Calculated results with some random noise added

Crystal, Symmetry, System, Theory, Remark, Result
monoclinic HfO₂, -, silicon substituting for hafnium neighboring lanthanum substituting for hafnium (Si_Hf–La_Hf), approximate HSE, the host may rearrange around La_Hf–Si_Hf(+2); the host may rearrange around La_Hf(+1), "binding energy E_b ((La_Hf-Si_Hf)²⁺ from La_Hf⁺ + Si_Hf⁺, energy cost of separating the pair) 1.05 eV"
wurtzite GaN, -, gallium interstitial neighboring boron substituting for gallium (Gaᵢ–B_Ga), approximate HSE, -, "binding energy E_b ((B_Ga-Gaᵢ)⁺ from B_Ga⁰ + Gaᵢ⁺, energy cost of separating the pair) 3.26 eV"
cubic GaAs, -, sulfur substituting for arsenic neighboring sulfur substituting for arsenic (S_As–S_As), approximate HSE, -, "binding energy E_b (p-type limit, E_F = E_v, energy cost of separating the pair) -0.37 eV"
zinc-blende SiGe, F-43m, "P on Ge's site next to Sb on Si's site, an ordered alloy", approximate HSE, -, "binding energy E_b (neutral pair from neutral constituents, energy cost of separating the pair) 0.28 eV"